Surrogate-model predictions

compound, symmetry, case, functional, remark, result
3C-SiC, -, aluminum-for-silicon substitution neighboring a chlorine-for-carbon substitution, ML-predicted HSE06, shallow levels aren't counted, (+1/0) CTL above the VBM 2.07 eV
baddeleyite-type HfO2, -, sulfur-for-oxygen substitution neighboring a carbon interstitial, surrogate HSE06, shallow levels aren't counted, (+2/0) CTL below the CBM 2.72 eV
bixbyite In2O3, "Ia-3, No. 206", aluminum-for-indium substitution neighboring an arsenic-for-oxygen substitution, ML-predicted HSE06, shallow levels aren't counted, (+3/+1) CTL above the VBM 1.8 eV
α-Al2O3, -, germanium-for-aluminum substitution neighboring a fluorine interstitial, ML-predicted HSE06, shallow levels aren't counted, (0/−2) CTL above the VBM 5.85 eV
monoclinic ZrO2, "P21/c, No. 14", iron-for-zirconium substitution neighboring a chromium interstitial, ML-predicted HSE06, shallow levels aren't counted, (+4/+3) CTL above the VBM 0.25 eV
Si, -, gold substitutional neighboring a chlorine substitutional, ML-estimated HSE06, shallow levels aren't counted, (+2/+1) CTL above the VBM 0.4 eV
zinc-blende GaAs, F-43m, interstitial As next to interstitial Li, ML-estimated HSE06, -, association energy for neutral defects (energy released on pairing) 1.22 eV